Calculated results with some random noise added

approximate HSE gives the N-vacancy pair (N_Te–Vac_Zn) in ZnTe (remark: N_Te–v_Zn can rearrange into a lower defect) a binding energy (positive if they attract) (Fermi level at mid-gap) of -0.68 eV.

approximate HSE predicts that the Sn-Sn pair (Sn_In–Sn_In) in bixbyite In₂O₃ has a binding energy (positive if they attract) (Fermi level at the conduction band's bottom) of -0.48 eV.

approximate HSE gives Lu on Hf's site next to Si on Hf's site in monoclinic HfO2 (P21/c) a binding energy (positive if they attract) (between neutral defects) of 1.4 eV.

approximate HSE predicts that the Bi–vacancy pair (E center) (Bi_Ge–Vac_Ge) in Ge has a binding energy (positive if they attract) (Bi_Ge(+1) + v_Ge(-4) → Bi_Ge–v_Ge(-3)) of 1.39 eV.